Machine-learning estimates, not calculations

film of Ag$_{2}$BaSnS$_{4}$(001) [I222] on CaO$_{2}$(001) [I4/mmm] by surrogate r²SCAN+rVV10 => work of separation 0.33 J/m²
film of TiAl(001) [P4/mmm] on CuS(0001) [P6$_{3}$/mmc] by surrogate r²SCAN+rVV10 => work of separation 5.17 J/m²
film of IrO$_{2}$(101) [P4$_{2}$/mnm] on PtSi(100) [Pnma] by surrogate r²SCAN+rVV10 => work of separation 2.9 J/m²
film of HfB$_{2}$(0001) [P6/mmm] on NdZn(111) [Pm$\bar{3}$m] by surrogate r²SCAN+rVV10 => work of separation 4.54 J/m²
I4/mmm Ba4As2O(101) on R-3m B(10-11) by surrogate r²SCAN+rVV10 => work of separation 1.69 J/m²
film of Nb$_{3}$Te(111) [Pm$\bar{3}$n] on YI$_{3}$(0001) [R$\bar{3}$] by surrogate r²SCAN+rVV10 (remark: this method failed a lab check: work of separation) => work of separation 0.78 J/m²
film of Ag(111) [Fm$\bar{3}$m] on Pt$_{2}$Si(112) [I4/mmm] by surrogate r²SCAN+rVV10 => work of separation 2.41 J/m²
film of HoHg(110) [Pm$\bar{3}$m] on NbSe$_{2}$(0001) [P6$_{3}$/mmc] by surrogate r²SCAN+rVV10 => work of separation 1.96 J/m²
film of Nb$_{3}$S$_{4}$(10$\bar{1}$0) [P6$_{3}$/m] on Ta$_{2}$N(10$\bar{1}$0) [P$\bar{3}$1m] by surrogate r²SCAN+rVV10 => work of separation 2.09 J/m²
P6222 NbGe2(0001) on Fm-3m ThSe(100) by surrogate r²SCAN+rVV10 => work of separation 2.07 J/m²
film of SrTiN$_{2}$(001) [P4/nmm] on InGaAs$_{2}$(001) [P$\bar{4}$m2] [zincblende (100)] by surrogate r²SCAN+rVV10 => work of separation 1 J/m²
Tl(0001)/Sn-ended orthorhombic perovskite-structured SrSnO$_{3}$(010) by surrogate r²SCAN+rVV10 (remark: this method failed a lab check: a work of adhesion's change between two substrates) => work of separation 0.94 J/m²
film of SrNb$_{4}$O$_{6}$(001) [P4/mmm] on LiPd(0001) [P$\bar{6}$m2] by surrogate r²SCAN+rVV10 => work of separation 1.76 J/m²
film of Ra(110) [Im$\bar{3}$m] on Mg$_{3}$Nb$_{6}$O$_{11}$(11$\bar{2}$0) [P$\bar{3}$m1] by surrogate r²SCAN+rVV10 (remark: this method failed a lab check: work of separation) => work of separation 1.54 J/m²
film of NaCl(100) [Fm$\bar{3}$m] on Al$_{5}$C$_{3}$N(0001) [P6$_{3}$/mmc] by surrogate r²SCAN+rVV10 => work of separation 0.33 J/m²
Fd-3m ScNi2(111) on R-3 ZnTiO3(0001) by surrogate r²SCAN+rVV10 (remark: this method failed a lab check: work of separation) => work of separation 3.78 J/m²
film of Pd$_{13}$Te$_{3}$(100) [Fd$\bar{3}$m] on BaHCl(001) [P4/nmm] by surrogate r²SCAN+rVV10 (remark: this method failed a lab check: work of separation) => work of separation 0.7 J/m²
Tl(0001)/fluorite-structured PbF$_{2}$(111) by surrogate r²SCAN+rVV10 (remark: this method failed a lab check: a work of adhesion's change between two substrates) => work of separation 0.45 J/m²
film of Cu$_{3}$Sn(001) [Pmmn] on TiAl(001) [P4/mmm] by surrogate r²SCAN+rVV10 => work of separation 3.59 J/m²
film of PtSe$_{2}$(0001) [P$\bar{3}$m1] on InGaAs$_{2}$(100) [P$\bar{4}$m2] [zincblende (110)] by surrogate r²SCAN+rVV10 (remark: this method failed a lab check: work of separation) => work of separation 0.32 J/m²
film of CuAu$_{3}$(100) [Pm$\bar{3}$m] on CuAl$_{2}$(110) [I4/mcm] by surrogate r²SCAN+rVV10 => work of separation 3.05 J/m²
film of PtP$_{2}$(100) [Pa$\bar{3}$] on MgO(100) [Fm$\bar{3}$m] by surrogate r²SCAN+rVV10 => work of separation 0.56 J/m²
C2/m CoGe(100) on Cmc21 Zn2PN3(100) by surrogate r²SCAN+rVV10 (remark: this method failed a lab check: work of separation) => work of separation 1.47 J/m²
film of WN(10$\bar{1}$2) [P$\bar{6}$m2] on MgF$_{2}$(110) [P4$_{2}$/mnm] by surrogate r²SCAN+rVV10 (remark: this method failed a lab check: work of separation) => work of separation 0.92 J/m²
film of HgCdTe$_{2}$(001) [P$\bar{4}$m2] [zincblende (100)] on Pr$_{2}$O$_{3}$(0001) [P$\bar{3}$m1] by surrogate r²SCAN+rVV10 => work of separation 0.53 J/m²
film of RbTbSe$_{2}$(10$\bar{1}$4) [R$\bar{3}$m] on LiC(101) [Immm] by surrogate r²SCAN+rVV10 => work of separation 0.36 J/m²
RuAl(110) on Sn-ended Zr2SnC(0001) (211 MAX structure) by surrogate r²SCAN+rVV10 (remark: this method has passed no lab check, and failed one on pairs that react) => work of separation 3.29 J/m²
film of NbIr(101) [P4/mmm] on HfSi$_{2}$(010) [Cmcm] by surrogate r²SCAN+rVV10 => work of separation 4.25 J/m²
film of SnSe$_{2}$(0001) [P$\bar{3}$m1] on AgGaSe$_{2}$(110) [I$\bar{4}$2d] by surrogate r²SCAN+rVV10 => work of separation 0.21 J/m²
film of TiAl(110) [P4/mmm] on Ni(111) [Fm$\bar{3}$m] by surrogate r²SCAN+rVV10 => work of separation 4.46 J/m²
Fm-3m Au(111) on Pnma NiGe(001) by surrogate r²SCAN+rVV10 => work of separation 2.13 J/m²
film of MnIr(110) [P4/mmm] on Pt(111) [Fm$\bar{3}$m] by surrogate r²SCAN+rVV10 => work of separation 4.99 J/m²